These notes report only estimates from a machine-learned model of what the named methods would give, not calculations or measurements. Some random noise has been added.

The predicted work of separation for the Cr(110)/C-ended WC(0001) (tungsten carbide structure) boundary decorated with N at 0.58 monolayer coverage (remark: not checked against measurements), using estimated r2SCAN, is 4.02 J/m2.
The entry for an interface holding B at 1 monolayer coverage between In(101) and sinoite-type Si2N2O(010) (remark: not checked against measurements) records the estimated r2SCAN relaxed interfacial work of separation as about 0.6 J/m2.
At the estimated r2SCAN level, the film-substrate work of separation (including relaxation, with the impurity remaining on the surface where it is more stable) for the TiN(001)-on-MoSi2(001) (molybdenum disilicide structure) interface carrying 4.9e14 Cl atoms per square centimetre (remark: not checked against measurements) is 0.24 J/m².
For the Os(0001)/ReB2(11-20) (rhenium diboride structure) interface after the addition of Si impurities at 1.2e15 cm⁻² (remark: not checked against measurements), the relaxed work of separation (cost per unit area of detaching the film, with the impurity on the more favourable face) expected from estimated r2SCAN is 3.2 J/m2.
The estimated r2SCAN+rVV10 result for the work of separation (relaxed separated slabs minus the joined interface, per unit area, with the impurity on its preferred side) of rutile-type RuO2(110) covered first with a sheet density of 3.4e14 S atoms per cm² and then with Ag(111) (remark: this method has passed no lab check, and failed one on pairs that react) is 1.1 J/m2.
In estimated r2SCAN, the work of adhesion (energy per area to part the interface into relaxed surfaces, leaving the impurity where the energy is lower) associated with Nb(110) on B-ended Ta2B(001) (CuAl2 structure) with F impurities at 7.5e14 cm⁻² where the two meet (remark: not checked against measurements) is 1.2 J/m2.
With the estimated r2SCAN functional, the relaxed interfacial work of separation for Ta-ended TaN(0001) (tungsten carbide structure) covered first with 4.5 S atoms per square nanometre and then with In(101) (remark: not checked against measurements) works out to 1.5 J/m².
Our estimated r2SCAN estimate of the relaxed film-substrate work of separation for a film of Ag(111) on Al2O3(0001) (corundum structure) with C at a coverage of 0.58 ML at the interface (remark: not checked against measurements) is 0.7 J/m2.
Checked the estimated r2SCAN relaxed interfacial work of separation for Co(0001) on tetragonal zirconia-type ZrO2(101) with an amount of F equivalent to 0.22 ML trapped beneath the film (remark: not checked against measurements) and got 1.31 J/m².
The estimated r2SCAN+rVV10 prediction for the relaxed separation work of the Rh(111)/O-ended delafossite-type PdCoO2(0001) junction incorporating an amount of N equivalent to 1/4 ML (remark: this method has passed no lab check, and failed one on pairs that react) is about 2.4 J/m².
According to estimated r2SCAN, the interfacial work of separation (both surfaces relaxed, impurity retained by the one that binds it more strongly) for the interface between Ir(111) and anti-CdI2-type Ta2C(0001) containing S at an areal density of 1.7 nm^-2 (remark: not checked against measurements) equals about 4.22 J/m2.
Next is the Cu(001)/valentinite-type Sb2O3(100) stack with a sheet density of 9.8e14 B atoms per cm² between the layers (remark: this method failed a lab check: a work of adhesion's change between two substrates), where estimated r2SCAN+rVV10 puts the work of adhesion (energy per area to part the interface into relaxed surfaces, leaving the impurity where the energy is lower) at about 0.6 J/m2.
Estimated r2SCAN+rVV10 puts the relaxed separation work for Mo(110) on N-ended ε-Fe2N-type Ta2N(11-21) with 0.62 ML of B trapped beneath the film (remark: this method has passed no lab check, and failed one on pairs that react) at about 3.1 J/m2.
Here the work of separation (relaxed, with the impurity staying on whichever surface gives the lower energy) for N-ended ε-Fe2N-type Ta2N(11-21) covered first with S at a dose of 6.9e14 cm^-2 and then with AgMg(110) (remark: this method has passed no lab check, and failed one on pairs that react) is given by estimated r2SCAN+rVV10 as 1.76 J/m2.
